These calculated values have been blurred a little, so none is exact.

Our approximate HSE06 hybrid DFT estimate of the binding energy E<sub>b</sub> for neutral defects (energy released on pairing) for the Hf<sub>Si</sub>-V<sub>Si</sub> associate in β-Si<sub>3</sub>N<sub>4</sub> (remark: Hf_Si–v_Si(0) can rearrange into a lower defect; the host may rearrange around Hf_Si–v_Si(0); Hf_Si–v_Si can rearrange into a lower defect; v_Si can rearrange into a lower defect) is 1.61 eV.
With approximate HSE06 hybrid DFT, the binding energy E<sub>b</sub> for (C<sub>Si</sub>–Te<sub>Si</sub>)<sup>0</sup> formed from C<sub>Si</sub><sup>0</sup> + Te<sub>Si</sub><sup>0</sup> (energy released on pairing) for the C<sub>Si</sub>-Te<sub>Si</sub> associate in c-Si is about 1.06 eV.
In this work, the conduction-band offset (PtSe<sub>2</sub> minus ZrSe<sub>3</sub>) for PtSe2 on ZrSe3 at the approximate r²SCAN+rVV10 with HSE06 band edges level is about 0.59 eV.
In this work, the Gibbs free energy of grain boundary segregation for Cl in Rh at 650 K at the approximate r2SCAN meta-GGA level is about -1.34 eV.
Using approximate HSE06 hybrid DFT, we find that the highest saddle-point energy for solute jumps for migration of the F<sub>O</sub>–V<sub>O</sub> pair in bixbyite Y<sub>2</sub>O<sub>3</sub> (Ia-3, No. 206, q = +3) (remark: The guest and the vacancy have formal charges of one sign, so they may repel, and be kept together only by the definition) is 0.8 eV.
With the approximate r2SCAN meta-GGA functional, the segregation energy per defect for a Σ9(221) boundary in iridium with chlorine substituting for the host atoms at the large-volume site and the small-volume site works out to -3.24 eV.
In the case of the palladium hydride/6H-SiC(000-1) interface (remark: this method failed its lab check), the p-type SBH from approximate r²SCAN with HSE06 band edges is 1.63 eV.
Applied to interstitial O next to interstitial O in HfZrO4 (Pc, an ordered alloy), approximate HSE06 hybrid DFT gives the (+2/0) level relative to the valence band maximum as about 1.3 eV.
The approximate r²SCAN+rVV10 with HSE06 band edges prediction for the p-type SBH of trigonal lanthanum oxide (0001) contacted by LaRh(010) (remark: this method failed a lab check: a barrier's change between two metals on one substrate) is about 3.9 eV.
Within approximate HSE06 hybrid DFT, the binding energy E<sub>b</sub> for neutral defects (energy released on pairing) for F on O's site next to N on O's site in wurtzite ZnO (P63mc) comes to 1.24 eV.
The entry for an interfacial B impurity occupying the Al, Ga or In site in the In<sub>0.5</sub>Al<sub>0.5</sub>As-on-In<sub>0.5</sub>Ga<sub>0.5</sub>As(001) heterostructure (at a coverage of 1.44 × 10¹⁴ atoms cm⁻²) records the approximate HSE06 hybrid DFT ΔE<sub>seg</sub> (In<sub>0.5</sub>Al<sub>0.5</sub>As bulk → interface) as about -0.1 eV.
The value we adopt for the approximate r²SCAN+rVV10 with HSE06 band edges conduction-band offset (SrWO<sub>4</sub> minus La<sub>2</sub>O<sub>3</sub>) of the strontium tungstate (112)/trigonal lanthanum oxide (0001) interface is -0.78 eV.
